bismuth cadmium telluride Bi2CdTe4 (R-3m), (0001) face
functional: ML-RPBE
*OH adsorption energy ΔE from RPBE: 1.56 eV

MoGaSn (Pnma), (001) surface
functional: ML-RPBE
E_ad of H using RPBE: -0.32 eV

Zr-Ta-Be-Pd compound Zr3Ta3Be6Pd2 (R3m), (10-17) face
functional: ML-RPBE
E_ad of O using RPBE: -2.97 eV

manganese cobalt bismuth antimonide Mn8Co8BiSb7 (Pm), (100) face
functional: ML-RPBE
E_ad of O using RPBE: 0.04 eV

Sc3AsTe3 (P63/m), (10-10) surface
functional: ML-RPBE
E_ad of O using RPBE: -0.62 eV

CdHg2Se3 (Imm2), (010) surface
functional: ML-RPBE
E_ad of N using RPBE: 2.91 eV

palladium selenide Pd6Se (Pnma), (100) face
functional: an ML model of the study of adsorption in HSE06 (starting from r2SCAN's structures)
hydrogen adsorption energy calculated with the HSE06 hybrid functional: -0.68 eV

V4PdPt5 (P4/mmm), (001) surface
functional: ML-RPBE
E_ad of H using RPBE: -0.19 eV

cadmium zinc sulfide CdZn2S3 (Fdd2), (010) face
functional: ML-RPBE
E_ad of S using RPBE: 0.96 eV

Ba-Bi-Mg compound Ba4BiMg3 (Pm-3m), (100) face
functional: ML-RPBE
E_ad of H using RPBE: -0.42 eV

lanthanum palladium silicide LaPd4Si2 (P42/mnm), (110) face
functional: ML-RPBE
E_ad of H using RPBE: -0.35 eV

La-Ir-Pd compound La2Ir4Pd3 (Cmce), (110) face
functional: ML-DFT (r2SCAN)
adsorption energy E_ads of H at the r2SCAN level: -0.91 eV

In2GeS(110) surface (I-42d)
functional: an ML model of the study of adsorption in HSE06 (starting from r2SCAN+rVV10's structures)
ΔE_ads(CO) at the HSE06 level: -0.29 eV

sodium hexafluorochromate(III) (Na3CrF6) (R-3c), (12-32) face
functional: ML-DFT (r2SCAN)
DFT-r2SCAN OH adsorption energy: 0.28 eV

Y-V-Pd compound Y3VPd12 (Pca21), (010) face
functional: ML-RPBE
E_ad of H using RPBE: -0.49 eV

Th-Cu compound Th2Cu3 (Cmcm), (010) face
functional: an ML model of the study of adsorption in HSE06 (starting from r2SCAN's structures)
sulfur adsorption energy calculated with the HSE06 hybrid functional: -3.21 eV

strontium tin nitride Sr3SnN (Pm-3m), (211) face
functional: ML-RPBE
E_ad of H using RPBE: -0.76 eV

IrMgAu (P21/c), (100) surface
functional: ML-DFT (r2SCAN)
adsorption energy E_ads of O at the r2SCAN level: 0.62 eV

AuBiSbAs(100) surface (P4/mmm)
functional: ML-DFT (r2SCAN)
adsorption energy E_ads of O at the r2SCAN level: 0.71 eV

HfMg32Mo7N32 (Pmmn), (001) surface
functional: ML-RPBE
*CO adsorption energy ΔE from RPBE: -0.91 eV

lead manganese rhenium oxide Pb2MnReO6 (C2/m), (001) face
functional: ML-DFT (r2SCAN)
adsorption energy E_ads of F at the r2SCAN level: -0.99 eV

Mg3Hg3C3S8(10-1) surface (P21)
functional: an ML model of the study of adsorption in HSE06+D4 (starting from r2SCAN+rVV10's structures)
adsorption energy of hydrogen from HSE06 with the D4 dispersion correction: 0.68 eV

MgCu2Ga (Fm-3m), (221) surface
functional: ML-DFT (r2SCAN)
adsorption energy E_ads of H at the r2SCAN level: -0.29 eV

η-Nb3Cr3C(111) surface
functional: ML-RPBE
E_ad of H using RPBE: -1.10 eV